Approximate values from a learned model (not calculations):

1. InGaP2 [I-42d], (101) surface, from the bulk band edges: ML-r2SCAN+rVV10 valence band maximum below the vacuum level 5.1 eV
2. TeSe(100) surface [P4₂/m, no. 84], from the bulk band edges: ML-HSE06 valence band maximum below the vacuum level 5.4 eV
3. Sb2S3 [P21/c], (10-1) surface, from the bulk band edges: ML-HSE06 valence band maximum below the vacuum level 6.0 eV
4. Fe2VO5 [C2/c], (11-1) surface, from the bulk band edges: ML-r2SCAN+U valence band maximum below the vacuum level 5.9 eV
5. Ag₂HfS₃(100) surface [C2/m, no. 12], from the bulk band edges: ML-HSE06 valence band maximum below the vacuum level 5.8 eV
6. N7H12Li2O11Se [P-1], (011) surface, from the bulk band edges: ML-HSE06 valence band maximum below the vacuum level 7.4 eV
7. BeO [P42/mnm], (001) surface, from the bulk band edges: ML-r2SCAN valence band maximum below the vacuum level 7.4 eV
8. Sr5P4 [Pnma], (001) surface, from the bulk band edges: ML-HSE06 valence band maximum below the vacuum level 2.4 eV
9. GaTeSe(001) surface [P2₁/c, no. 14], from the bulk band edges: ML-HSE06 valence band maximum below the vacuum level 5.3 eV
10. Ga2TeSe4 [I4/m], (110) surface, from the bulk band edges: ML-HSE06 valence band maximum below the vacuum level 5.7 eV
11. K14Na2SrBe7O16 [R3], (2-1-19) surface, from the bulk band edges: ML-HSE06 valence band maximum below the vacuum level 3.6 eV
12. Sr8Y7Sn2P7Se10 [P-1], (001) surface, from the bulk band edges: ML-HSE06 valence band maximum below the vacuum level 4.2 eV
13. CrMgO4 [C2/c], (110) surface, from the bulk band edges: ML-r2SCAN valence band maximum below the vacuum level 8.5 eV
14. C11H11NO3S2 [P-1], (22-1) surface, from the bulk band edges: ML-r2SCAN+rVV10 valence band maximum below the vacuum level 5.4 eV
15. TlMnMoF₆(21̄1̄4) surface [P3̄1c, no. 163], from the bulk band edges: ML-r2SCAN+rVV10 valence band maximum below the vacuum level 5.5 eV
16. HfGeSe2O2F10 [P21], (11-1) surface, from the bulk band edges: ML-HSE06 valence band maximum below the vacuum level 9.7 eV